A fitted model's guesses.

Calculations on silica(100) (P41212) covered by tungsten mononitride (0001) (P-6m2) with ML-r2SCAN+rVV10 yield an interface dipole of -0.72 eV.
With ML-r2SCAN+rVV10, we obtain for Aem2 Bi2TeO5(100) on Pnnm In4Se3(010) an interface dipole of -0.80 eV.